ML estimates for known or invented materials (not first-principles results).

Calculations on the Mo (111)/monolayer GaS contact with ML-r2SCAN+rVV10 yield an unrelaxed W_sep of 2.59 J/m^2.
Calculations on the Pt (111)/monolayer GaS contact with ML-r2SCAN+rVV10 yield an unrelaxed W_sep of 0.82 J/m^2.
With ML-r2SCAN+rVV10, we obtain for the NiSi2 (111)/monolayer Bi2Se3 contact an unrelaxed W_sep of 0.48 J/m^2.
With ML-r2SCAN+rVV10, we obtain for the Os (0001)/monolayer Bi2Te3 contact an unrelaxed W_sep of 1.92 J/m^2.
Calculations on the TiS2/monolayer Bi2Se3 contact with ML-r2SCAN+rVV10 yield an unrelaxed W_sep of 0.25 J/m^2.
With ML-r2SCAN+rVV10, we obtain for monolayer WSe2 on Y(0001) an unrelaxed W_sep of 1.82 J/m^2.
Calculations on the TiTe2/monolayer Sb2Te3 contact with ML-r2SCAN+rVV10 yield an unrelaxed W_sep of 0.26 J/m^2.
With ML-r2SCAN+rVV10, we obtain for monolayer ZrS3 on Td-WTe2 an unrelaxed W_sep of 0.28 J/m^2.
With ML-r2SCAN+rVV10, we obtain for monolayer SnSe on Pt3Sn(111) an unrelaxed W_sep of 1.59 J/m^2.
With ML-r2SCAN+rVV10, we obtain for the TaS2/monolayer Bi2Se3 contact an unrelaxed W_sep of 0.27 J/m^2.
Calculations on the Sn (100)/monolayer TiS3 contact with ML-r2SCAN+rVV10 yield an unrelaxed W_sep of 0.43 J/m^2.
With ML-r2SCAN+rVV10, we obtain for monolayer WSe2 on ZrSiS an unrelaxed W_sep of 0.31 J/m^2.
With ML-r2SCAN+rVV10, we obtain for monolayer MoTe2 on Au(110) an unrelaxed W_sep of 0.91 J/m^2.
With ML-r2SCAN+rVV10, we obtain for monolayer WSSe (Se side down) on Ir(111) an unrelaxed W_sep of 0.98 J/m^2.
Calculations on monolayer BiOI on TaN(110) with ML-r2SCAN+rVV10 yield an unrelaxed W_sep of 1.20 J/m^2.
Calculations on monolayer PtS2 on Mg(0001) with ML-r2SCAN+rVV10 yield an unrelaxed W_sep of 2.00 J/m^2.
With ML-r2SCAN+rVV10, we obtain for the RuAl (110)/monolayer ZrS2 contact an unrelaxed W_sep of 1.99 J/m^2.
Calculations on the Mg (10-10)/monolayer PbI2 contact with ML-r2SCAN+rVV10 yield an unrelaxed W_sep of 0.21 J/m^2.
Calculations on monolayer WSSe (Se side down) on Co(0001) with ML-r2SCAN+rVV10 yield an unrelaxed W_sep of 0.94 J/m^2.
Calculations on the Cr (110)/monolayer ZrS2 contact with ML-r2SCAN+rVV10 yield an unrelaxed W_sep of 2.90 J/m^2.
With ML-r2SCAN+rVV10, we obtain for the Pb (111)/monolayer PbI2 contact an unrelaxed W_sep of 0.25 J/m^2.
Calculations on the TaN (100)/monolayer WSe2 contact with ML-r2SCAN+rVV10 yield an unrelaxed W_sep of 1.13 J/m^2.
With ML-r2SCAN+rVV10, we obtain for the Mo (110)/monolayer MoS2 contact an unrelaxed W_sep of 1.93 J/m^2.
With ML-r2SCAN+rVV10, we obtain for the ZrSiS/monolayer GaSe contact an unrelaxed W_sep of 0.27 J/m^2.